Zn2WO5 [I-4m2] was studied in ML-r²SCAN, where its hole mass equals 2.4 m_e.

C9H12N2Te7S [P-1] was studied in ML-r²SCAN+rVV10, where its hole mass equals 1.4 m_e.

Within ML-r²SCAN+U, Mo2SiO5 [P63/mmc] is found to have a hole mass of 3 m_e.

Within ML-r²SCAN, BaSr3Ce2Th2N8 [P2/m] is found to have a hole mass of 1.0 m_e.

Within ML-r²SCAN+rVV10, CdSn2Ge3Se3S3 [Pmc21] is found to have a hole mass of 0.6 m_e.

RbAuCl2Br2 [P21/c] was studied in ML-r²SCAN+rVV10, where its hole mass equals 3 m_e.

Within ML-r²SCAN+rVV10, KLiTiSe3 [C2/c] is found to have a hole mass of 0.7 m_e.

Cu2CdGe3S8 [C2] was studied in ML-r²SCAN, averaged at 300 K, over all directions, where its mean hole effective mass mh* equals 1.2 m_e.

Within ML-r²SCAN+U+rVV10, CuF5 [P212121] is found to have a hole mass of 9 m_e.

Within ML-r²SCAN, Zr3SnO8 [P-43m] is found to have a hole mass of 3 m_e.

bismuth magnesium titanate [P21/c] was studied in ML-r²SCAN+rVV10, where its hole mass equals 1.5 m_e.

RbBaNaCeS4 [Imma] was studied in ML-r²SCAN+rVV10, where its hole mass equals 1.9 m_e.

TiFeSiNi3Bi2O11 [P1] was studied in ML-r²SCAN+U, where its hole mass equals 22 m_e.

Within ML-r²SCAN+rVV10, Ag2In2Se3Te [C2] is found to have a hole mass of 0.5 m_e.

Within ML-r²SCAN+rVV10, C36H24N6O8S4Zn2 [P-1] is found to have a hole mass of 10 m_e.

Within ML-r²SCAN+rVV10, ScB3S6 [P321] is found to have a hole mass of 1.4 m_e.